ML-HSE06 + spin-orbit coupling gives InGaP (In fraction 0.6875)/In0.5625Ga0.4375As0.125P0.875, (001) orientation, at the in-plane lattice constant of In0.125Ga0.875As (remark: this method failed a lab check) an electron barrier from the first layer into the second of 0.0 eV.
ML-r2SCAN+rVV10 gives the V-terminated VB2(0001) (aluminium diboride structure)–Ni(111) interface (remark: this method failed a lab check) a work of separation of 5.5 J/m².
ML-DFT (r2SCAN) predicts that a (001)-oriented Ni3SiS4 surface [I-42m, no. 121] has a work function of 5.3 eV.
ML-DFT (r2SCAN) gives the Ir_As–As_Ir double antisite in NiIrAs6 [C2/m, no. 12] (charge: 0) an energy to exchange two nearby atoms of 3.1 eV.
ML-r2SCAN+rVV10 with HSE06 band edges predicts that P-62m CaAgP(10-10) on Pm-3m KMgH3(110) has a valence offset (film less substrate) of 3.0 eV.
ML-r2SCAN+rVV10 predicts that monolayer WS2 on a Mo(111) electrode has a unrelaxed work of separation of 1.6 J/m².
ML-DFT (r2SCAN) predicts that a (111)-oriented In2O3 surface [Ia-3, no. 206] has a surface energy of 1.0 J/m².
ML-RPBE predicts that a (10-14)-oriented BaGaGe surface [P63/mmc, no. 194] has an adsorption energy of N by RPBE of 0.3 eV.